Estimated by a model fitted to DFT

{"compound": "GaN", "system": "Si-Cd pair (Si(N)–Cd(Ga))", "method": "estimated DFT-HSE06", "association energy for neutral defects (isolated defects minus complex) [eV]": 1.59}
{"compound": "GaAs", "system": "Y-Si pair (Y(Ga)–Si(As))", "method": "estimated DFT-HSE06", "association energy for neutral defects (isolated defects minus complex) [eV]": 0.13}
{"compound": "monoclinic HfO2", "space_group": "P21/c", "system": "I on O's site next to N on O's site", "method": "ML-DFT-HSE06", "remark": "shallow levels aren't counted", "(0/2-) level relative to the valence band maximum [eV]": 5.29}
{"compound": "β-Si3N4", "system": "O-Li pair (O(i)–Li(Si))", "method": "surrogate DFT-HSE06", "remark": "shallow levels aren't counted", "(2-/3-) level's depth below the conduction band minimum [eV]": 2.99}
{"compound": "molybdenite (MoS2)", "space_group": "P63/mmc, no. 194", "system": "Se-Na pair (Se(S)–Na(Mo))", "method": "ML-predicted DFT-HSE06", "association energy for Na(Mo)^{3-} + Se(S)^{0} ⇌ (Na(Mo)–Se(S))^{3-} (isolated defects minus complex) [eV]": -0.06}
{"compound": "ordered Hf0.5Zr0.5O2", "space_group": "Pc, no. 7", "system": "Si-Se pair (Si(Hf)–Se(O)), an ordered alloy", "method": "surrogate DFT-HSE06", "association energy for Se(O)^{0} + Si(Hf)^{0} ⇌ (Se(O)–Si(Hf))^{0} (isolated defects minus complex) [eV]": 1.63}
{"compound": "zincblende ZnS", "system": "Sr-Li pair (Sr(Zn)–Li(Zn))", "method": "surrogate DFT-HSE06", "association energy for Li(Zn)^{-} + Sr(Zn)^{0} + h⁺ ⇌ (Li(Zn)–Sr(Zn))^{0} (isolated defects minus complex) [eV]": 0.24}
{"compound": "tetragonal SrTiO3", "space_group": "I4/mcm", "system": "K on Ti's site next to interstitial C", "method": "ML-estimated DFT-HSE06", "association energy for K(Ti)^{3-} + C(i)^{+} ⇌ (K(Ti)–C(i))^{2-} (isolated defects minus complex) [eV]": 0.59}
{"compound": "ZrSiO4", "space_group": "I41/amd", "system": "Ca on Zr's site next to F on O's site", "method": "estimated DFT-HSE06", "association energy for Ca(Zr)^{2-} + F(O)^{-} ⇌ (Ca(Zr)–F(O))^{3-} (isolated defects minus complex) [eV]": -0.37}
{"compound": "α-quartz GeO2", "system": "interstitial S diffusion, q = -2", "method": "ML-estimated DFT-HSE06", "migration barrier [eV]": 0.46}
{"compound": "4H-SiC", "space_group": "P63mc, no. 186", "system": "B-Ag pair (B(C)–Ag(C))", "method": "ML-DFT-HSE06", "remark": "shallow levels aren't counted", "(-/2-) level's depth below the conduction band minimum [eV]": 1.2}
{"compound": "monoclinic Ga2O3", "system": "H-Ba pair (H(i)–Ba(Ga))", "method": "ML-predicted DFT-HSE06", "remark": "shallow levels aren't counted", "(+/0) level's depth below the conduction band minimum [eV]": 3.23}